Estimated by a model fitted to DFT

Compound & Symmetry & System & Method & Result \\
\hline
InGaAs$_2$ & P-4m2 & Al$_{i}$ diffusion, ordered zinc-blende, q = +1 & ML-estimated r2SCAN & migration barrier 1.03 eV \\
MgO & Fm-3m & Cl migration by the interstitial mechanism, rock-salt, charge -1 & ML-HSE06 & migration barrier 1.39 eV \\
LaAlO3 & R-3c & H migration by the interstitial mechanism, rhombohedral, charge -1 & surrogate r2SCAN & migration barrier 0.94 eV \\
corundum (alumina) & - & Be$_{Al}$-Sn$_{Al}$ & estimated HSE06 & binding energy (positive if they attract) (between neutral defects) 5.53 eV \\